{"formula": "CoPd₃", "sg": "P4₂/mnm, no. 136", "xc": "ML-r2SCAN", "least unscreened plasma energy over polarisations [eV]": 5.3}
{"formula": "Sr₇Ca₂", "sg": "P3̄1m, no. 162", "xc": "ML-r2SCAN", "least unscreened plasma energy over polarisations [eV]": 2.5}
{"formula": "Y₂MgCr", "sg": "Pnma, no. 62", "xc": "ML-r2SCAN", "least unscreened plasma energy over polarisations [eV]": 1.6}
{"formula": "Sr₂In₆Au₃", "sg": "P6̄2m, no. 189", "xc": "ML-r2SCAN", "least unscreened plasma energy over polarisations [eV]": 3.1}
{"formula": "La2TcGe3", "sg": "P-6m2", "xc": "ML-r2SCAN", "least unscreened plasma energy over polarisations [eV]": 2.1}
{"formula": "ordered CaMg₀.₅Zn₁.₅Al₂", "sg": "P4̄m2, no. 115", "xc": "ML-r2SCAN", "least unscreened plasma energy over polarisations [eV]": 5.2}
{"formula": "La2Pt3AuGa4", "sg": "P-4m2", "xc": "ML-r2SCAN", "least unscreened plasma energy over polarisations [eV]": 2.7}
{"formula": "Np2Tc3Ge4", "sg": "P21/c", "xc": "ML-r2SCAN", "least unscreened plasma energy over polarisations [eV]": 1.6}